Tl2Hg5Te8 (I-4m2, #119) | ML-r²SCAN | Fermi velocity vF (rms): 3.57 ×10⁵ m/s
Fe3Ni2Ga4 (P-62m) | ML-r²SCAN | Fermi velocity vF (rms): 3.74 ×10⁵ m/s
RuAl4 (Im-3m, #229) | ML-r²SCAN | Fermi velocity vF (rms): 5.93 ×10⁵ m/s
Y3Mg3Pd2Cu (P-62m, #189) | ML-r²SCAN | Fermi velocity vF (rms): 3.83 ×10⁵ m/s
Ag4GeBi (P4mm, #99) | ML-r²SCAN | Fermi velocity vF (rms): 9.5 ×10⁵ m/s
Pt3Si2Sb2 (P21/c) | ML-r²SCAN | Fermi velocity vF (rms): 5.79 ×10⁵ m/s
CeCo2Ge2 (I4/mmm, #139) | ML-r²SCAN | Fermi velocity vF (rms): 2.95 ×10⁵ m/s
Ca6O2In (Immm, #71) | ML-r²SCAN | Fermi velocity vF (rms): 3.47 ×10⁵ m/s
Hf3FeAl5 (P6_3/mcm, #193) | ML-r²SCAN | Fermi velocity vF (rms): 2.96 ×10⁵ m/s
Ti2AuAl (P4/mmm, #123) | ML-r²SCAN | Fermi velocity vF (rms): 4.75 ×10⁵ m/s
NbRuV4 (F-43m) | ML-r²SCAN | Fermi velocity vF (rms): 3.17 ×10⁵ m/s
Sr2LaYGe5Pt6 (I-4, #82) | ML-r²SCAN | Fermi velocity vF (rms): 4.33 ×10⁵ m/s
MgAuSn (Pmc21) | ML-r²SCAN | Fermi velocity vF (rms): 9.1 ×10⁵ m/s
Hf5Zr5Ga12Si8 (C2/c) | ML-r²SCAN | Fermi velocity vF (rms): 4.43 ×10⁵ m/s
La2Ir3Ge5 (Ibam, #72) | ML-r²SCAN | Fermi velocity vF (rms): 3.27 ×10⁵ m/s
V6AuSi (Pm-3, #200) | ML-r²SCAN | Fermi velocity vF (rms): 1.51 ×10⁵ m/s
Cu3O (Pmmm, #47) | ML-r²SCAN | Fermi velocity vF (rms): 5.03 ×10⁵ m/s
Hf2ZrC2 (C2/m, #12) | ML-r²SCAN | Fermi velocity vF (rms): 4.81 ×10⁵ m/s
Mn2Cu5Si2Pd (Immm) | ML-r²SCAN | Fermi velocity vF (rms): 5.16 ×10⁵ m/s
Zr6Al8W4Au3 (P4/mbm, #127) | ML-r²SCAN | Fermi velocity vF (rms): 2.99 ×10⁵ m/s
Sc2Ti2Al5Ni6Ru (R3m, #160) | ML-r²SCAN | Fermi velocity vF (rms): 2.38 ×10⁵ m/s
LaRu2Sb2 (P4/nmm, #129) | ML-r²SCAN | Fermi velocity vF (rms): 3.92 ×10⁵ m/s
La3CuZn (C2/m, #12) | ML-r²SCAN | Fermi velocity vF (rms): 2.74 ×10⁵ m/s
BaHg6Pb4 (P-6, #174) | ML-r²SCAN | Fermi velocity vF (rms): 5.61 ×10⁵ m/s
BaAlSn (Pnma) | ML-r²SCAN | Fermi velocity vF (rms): 4.57 ×10⁵ m/s
Cs2Cu6P5 (I4/mmm, #139) | ML-r²SCAN | Fermi velocity vF (rms): 5.04 ×10⁵ m/s
Hf2Sr3 (Cc, #9) | ML-r²SCAN | Fermi velocity vF (rms): 2.00 ×10⁵ m/s
C2RhPd (C2/m, #12) | ML-r²SCAN | Fermi velocity vF (rms): 4.82 ×10⁵ m/s
Ba2NiMg (P2_1/m, #11) | ML-r²SCAN | Fermi velocity vF (rms): 3.01 ×10⁵ m/s
BaLa2Ag2Mo2 (Pmmn, #59) | ML-r²SCAN | Fermi velocity vF (rms): 3.36 ×10⁵ m/s
SmAg4Cd (F-43m, #216) | ML-r²SCAN | Fermi velocity vF (rms): 5.87 ×10⁵ m/s
LaMg2Y4Al (R-3m, #166) | ML-r²SCAN | Fermi velocity vF (rms): 2.36 ×10⁵ m/s